Machine-learning estimates for known or invented materials

With ML-r2SCAN on a learned potential's paths, we obtain for O migration by the interstitial mechanism in Sr2MgReO6 in I4/m (path: the easiest) an activation energy for migration of 0.44 eV.